Approximate values: calculated results with some random noise added.

Property: top of the highest hop in which the guest moves; system: migration of the Co_{Ti}–V_{Ti} pair in titanium mononitride (remark: The lowest form has the vacancy as far from the guest as the definition allows, so they may repel, and be kept together only by the definition); approximate r2SCAN value: 1.49 eV.
Note that the approximate HSE06 migration barrier (in all three dimensions) for migration of the Cu_{Zn}–V_{Zn} pair in zinc telluride (-3 charge state) (remark: The guest and the vacancy have formal charges of one sign, so they may repel, and be kept together only by the definition) is 1.45 eV.
Question: For Ag3Ta on amorphous HfO2 (remark: a learned potential made the glass), what is the unrelaxed work of separation in approximate r2SCAN? Answer: about 1.0 J/m².
Our approximate HSE06 estimate of the metastable transition level below conduction band (-1/-2) for Cu at an interstitial site neighboring a Mg substitutional on Al in α-aluminium oxide (R-3c) (remark: the host may rearrange around Mg_Al–Cu_i(-2); Mg_Al–Cu_i can rearrange into a lower defect) is about 0.9 eV.
The approximate r2SCAN number for the top of the highest hop in which the guest moves of migration of the Cd_{Zn}–V_{Zn} pair in zinc(II) oxide (-2 charge state) is about 0.17 eV.
For a system consisting of P4/mmm K2PdCl4(111) on P3121 Se(10-10), the approximate r2SCAN+rVV10 with HSE06 band edges valence offset (film less substrate) is about -2.10 eV.
For the O vacancy neighboring an Al substitutional on Hf in monoclinic hafnium dioxide (P21/c), the binding energy (positive if they attract) (Fermi level at mid-gap) expected from approximate HSE06 is about 1.21 eV.
Property: segregation energy at the deepest site; system: germanium in gold at 650 K; approximate r2SCAN value: about -0.5 eV.
The approximate r2SCAN number for the migration barrier (within the (1 0 0) plane) of interstitial Cu (Cu_{i}) diffusion in monoclinic hafnium dioxide (+1 charge state) is about 2.22 eV.
For O in an interfacial interstitial site of the Ge-on-Si(111) heterostructure (incorporated dose: 1.95x10^14 at/cm2), the approximate r2SCAN segregation energy (from the interior of Ge) is about -1.42 eV.
